Estimates from a network trained on simulations for possibly hypothetical materials (not first-principles results)

ML-r²SCAN+rVV10 with HSE06 band edges gives Ga (010)/monolayer ZrSe₃ (remark: this method failed a lab check) an electron Schottky barrier of 0.3 eV.